Slide 4: Cs2LiEuI6 at a glance
ML-estimated band gap E_g: 2.00 eV
Right, the ML-estimated atomic volume of LaFe2Pt9 is 15.78 Å³ per atom.
Inset: K0.92Na0.08F; ML-estimated thermal conductivity λ = 3.1 W/mK.
Quick answer: Cs2Li2HfO4 [P-1] has a room-temperature ML-estimated static dielectric constant of 11.
For TlCd2Cl5: ML-estimated work function ≈ 3.97 electronvolts
RT ML-estimated band gap energy of Sb2SeO6: 3.01 eV
Sample: Rb0.85K0.15Br. Known ML-estimated transverse sound speed: 1.45 km s⁻¹.
ML-estimated fundamental band gap of LaZn0.8Mg0.2PO at 300 K: 1.5 eV